Within ML-r²SCAN and PBEsol+U, Nb2Si2O8(SO4) (space group #9) is found to have an intensity of the strongest infrared line of 3394 km/mol. MnTeO(BO3) (space group #62) was studied in ML-r²SCAN+U and HSE06, where its intensity of the strongest infrared line equals 1606 km/mol. Ca2Cu(PO4)2 (space group #12) was studied in ML-r²SCAN and HSE06, where its intensity of the strongest infrared line equals 1983 km/mol. Pr(OH)3 (space group P63/m) was studied in ML-r²SCAN, where its intensity of the strongest infrared line equals 1118 km/mol.